Q: What does ML-r2SCAN+rVV10 with HSE06 band edges give for an Ag(111) contact to single-layer PbI2 (remark: this method failed a lab check)?
A: The φ_Bn is -0.25 eV.

Task: estimate the ML-r2SCAN+rVV10 with HSE06 band edges result for a Ru(10-10) contact to single-layer phosphorene (remark: this method failed a lab check).
Answer: φ_Bn 0.58 eV

Q: What does ML-r2SCAN+rVV10 with HSE06 band edges give for a Tl(10-10) contact to single-layer PtSe2 (remark: this method failed a lab check)?
A: The φ_Bn is 0.62 eV.

Q: What does ML-r2SCAN+rVV10 with HSE06 band edges give for a Rh(110) contact to single-layer MoS2 (remark: this method failed a lab check)?
A: The φ_Bn is 0.85 eV.

Task: estimate the ML-r2SCAN+rVV10 with HSE06 band edges result for a Cu(110) contact to single-layer InSe (remark: this method failed a lab check).
Answer: φ_Bn 0.18 eV

Task: estimate the ML-r2SCAN+rVV10 with HSE06 band edges result for a TaSe2 contact to single-layer MoTe2 (remark: this method failed a lab check).
Answer: φ_Bn 1.37 eV

Task: estimate the ML-r2SCAN+rVV10 with HSE06 band edges result for monolayer SnSe on Cu(100) (remark: this method failed a lab check).
Answer: φ_Bn 0.57 eV

Q: What does ML-r2SCAN+rVV10 with HSE06 band edges give for a VTe2 contact to single-layer PdS2 (remark: this method failed a lab check)?
A: The φ_Bn is 0.89 eV.

Task: estimate the ML-r2SCAN+rVV10 with HSE06 band edges result for a NiSi2(110) contact to single-layer arsenene (remark: this method failed a lab check).
Answer: φ_Bn 0.68 eV

Q: What does ML-r2SCAN+rVV10 with HSE06 band edges give for an Al(111) contact to single-layer Bi2Se3 (remark: this method failed a lab check)?
A: The φ_Bn is -0.86 eV.

Q: What does ML-r2SCAN+rVV10 with HSE06 band edges give for an Al(110) contact to single-layer PtS2 (remark: this method failed a lab check)?
A: The φ_Bn is 0.97 eV.

Task: estimate the ML-r2SCAN+rVV10 with HSE06 band edges result for a Cu3Au(111) contact to single-layer phosphorene (remark: this method failed a lab check).
Answer: φ_Bn 0.45 eV